Estimates for ideal, clean interfaces

Sn (101) grown on TbAs (100) was studied in ML-r2SCAN+rVV10, where its work of separation equals 0.86 J/m².
Within ML-r2SCAN+rVV10, CaZrO₃ (010) grown on RbH (110) is found to have a work of separation of 1.31 J/m².
Ta₂C (0001) grown on LiCoO₂ (101̄4) was studied in ML-r2SCAN+rVV10 (remark: this method failed a lab check: work of separation), where its work of separation equals 3.85 J/m².
Within ML-r2SCAN+rVV10, P6/mmm HfB2(11-20) on R3c Ag3AsSe3(11-20) (remark: this method failed a lab check: work of separation) is found to have a work of separation of 2 J/m².
Within ML-r2SCAN+rVV10, Sn (100) grown on YMg (100) is found to have a work of separation of 2.28 J/m².
Within ML-r2SCAN+rVV10, Y₂C (0001) grown on Na₃OCl (110) (remark: this method failed a lab check: work of separation) is found to have a work of separation of 0.36 J/m².
Within ML-r2SCAN+rVV10, Mo₃Ga (111) grown on BaH₂ (001) (remark: this method failed a lab check: work of separation) is found to have a work of separation of 2.04 J/m².
Within ML-r2SCAN+rVV10, P42/mnm MgF2(110) on I-42d CdGeAs2(101) is found to have a work of separation of 0.41 J/m².
Within ML-r2SCAN+rVV10, a Sc (0001) coating on TiAl-terminated antiperovskite-type Ti₃AlC (001) (remark: this method has passed no lab check, and failed one on pairs that react) is found to have a work of separation of 3.02 J/m².
Pm-3m YAg(110) on P-31c Ti3O(10-11) was studied in ML-r2SCAN+rVV10, where its work of separation equals 2.72 J/m².
Within ML-r2SCAN+rVV10, Cmc21 Si2N2O(110) on R-3m B(01-12) is found to have a work of separation of 3.56 J/m².
Ti₂AlC (0001) grown on Cd (101̄0) was studied in ML-r2SCAN+rVV10, where its work of separation equals 3.27 J/m².
hexagonal YSi₂ (101̄0) grown on RbAu (100) was studied in ML-r2SCAN+rVV10 (remark: this method failed a lab check: work of separation), where its work of separation equals 1.35 J/m².
GaAs (110) grown on CsS (011) was studied in ML-r2SCAN+rVV10, where its work of separation equals 0.35 J/m².
YCuS₂ (100) grown on InGaP₂ (001) [zincblende (100)] was studied in ML-r2SCAN+rVV10, where its work of separation equals 0.68 J/m².
Within ML-r2SCAN+rVV10, ScRh₃ (111) grown on InSb (100) (remark: this method failed a lab check: work of separation) is found to have a work of separation of 2.29 J/m².
TiW (110) [bcc (110)] grown on LuMg (100) was studied in ML-r2SCAN+rVV10, where its work of separation equals 3.02 J/m².
Within ML-r2SCAN+rVV10, a Fe (110) coating on delafossite-type PtCoO₂ (011̄2) (remark: this method has passed no lab check, and failed one on pairs that react) is found to have a work of separation of 3.41 J/m².
Within ML-r2SCAN+rVV10, AuSn (101̄0) grown on MgB₄ (001) (remark: this method failed a lab check: work of separation) is found to have a work of separation of 1.85 J/m².
ZnSe (110) grown on Sm₂O₂Se (011̄1) was studied in ML-r2SCAN+rVV10, where its work of separation equals 0.53 J/m².
PbS (110) grown on RbLuSe₂ (101̄4) was studied in ML-r2SCAN+rVV10, where its work of separation equals 0.56 J/m².
Within ML-r2SCAN+rVV10, Au (100) grown on Bi₄Si₃O₁₂ (110) (remark: this method failed a lab check: work of separation) is found to have a work of separation of 0.68 J/m².
ZrSi (010) grown on Re (0001) was studied in ML-r2SCAN+rVV10, where its work of separation equals 4.45 J/m².
TiSe (101̄0) grown on HfRu (100) was studied in ML-r2SCAN+rVV10, where its work of separation equals 2.78 J/m².